Estimates, from a fitted model

compound | ML-estimated Debye temperature Θ_D [K]
BaBiS4Y 240
Cd2Zr 240
Ca2CoMoO6 490
NbV2 320
GdSnZn 270
tetragonal Ge6Ru4Y (#121) 380
BFe2Li3O6 570
Sn0.86Sb0.14Au 150
AsBaBrMg 250
Gd0.86Tb0.14BiPt 210
PrTiS3 320
Lu0.3Sc0.7MnSi 430
NPt2Zr 260
orthorhombic Ag2CaSe4Ti (#23) 170
Al2Co9Pr 340
C22Co5Ge4Sm4 420